Estimates, from a fitted model

Table. ML-estimated bulk modulus [GPa].
Sr2CaFe2Cu2O8 (I4/mmm): 121
Sr₃Bi₃P₂Br₃O₁₁: 54
Lu0.98Ca0.02 (P63/mmc): 47.3
Li₂₄Ge₁₃₆: 62
MnSbGeO₆: 159
Tc₀.₂₈W₀.₇₂: 328
Tm2Al4FeSi2: 100
InAgGe₂O₆: 115
MgV₁₅Se₂₀: 83
SrNaMg₂F₇: 71
Ce₂Ga₁₇: 73
CsGaSiO₄ (Pna2₁): 43.8
ZnCo₆P₄ (P6̄m2): 190
Sb2InS: 31.2
Tl₃.₄₄Co₀.₅₆: 39.8
ClTa (Cccm): 43.9